Machine-learning estimates, not calculations

V(110) coating on Li-terminated LiAlO₂(101) | surrogate r2SCAN+rVV10 (remark: this method failed a lab check: a work of adhesion's change between two substrates) | W_sep 1.08 J/m2
tetragonal ZrO₂(100) grown on CaS(100) | surrogate r2SCAN+rVV10 | W_sep 0.75 J/m2
YRh₂(111) grown on CaAg(010) | surrogate r2SCAN+rVV10 | W_sep 2.25 J/m2
MgWO₄(110) grown on LaOF(100) | surrogate r2SCAN+rVV10 | W_sep 0.86 J/m2
NbSi₂(101̄0) grown on TmIn₃(110) | surrogate r2SCAN+rVV10 | W_sep 2.65 J/m2
cubic GaN(111)B grown on WS₂(0001) | surrogate r2SCAN+rVV10 | W_sep 0.47 J/m2
MoP(101̄1) grown on ScAl₃(100) | surrogate r2SCAN+rVV10 | W_sep 3.45 J/m2
Ca₂Al₂O₅(010) grown on OsP₂(010) | surrogate r2SCAN+rVV10 | W_sep 1.41 J/m2
Os(0001) coating on corundum-structured In₂O₃(011̄2) | surrogate r2SCAN+rVV10 (remark: this method failed a lab check: a work of adhesion's change between two substrates) | W_sep 2.05 J/m2
HfRu(110) grown on YZn(110) | surrogate r2SCAN+rVV10 | W_sep 3.06 J/m2
P63/mmc MnSb(10-10) on I-42d AgInS2(110) | surrogate r2SCAN+rVV10 (remark: this method failed a lab check: work of separation) | W_sep 1.18 J/m2
YFeO₃(110) grown on RuAs₂(010) | surrogate r2SCAN+rVV10 | W_sep 1.28 J/m2
Ti₅Si₄(001) grown on BaNbO₃(100) | surrogate r2SCAN+rVV10 | W_sep 2.52 J/m2
Zr₂Se(010) grown on PtTe₂(0001) | surrogate r2SCAN+rVV10 | W_sep 1.8 J/m2
Pnnm FeAs2(101) on Pm-3m BaZrO3(100) | surrogate r2SCAN+rVV10 | W_sep 1.22 J/m2
AgMg(110) coating on MoSi₂(001) | surrogate r2SCAN+rVV10 (remark: this method has passed no lab check, and failed one on pairs that react) | W_sep 2.16 J/m2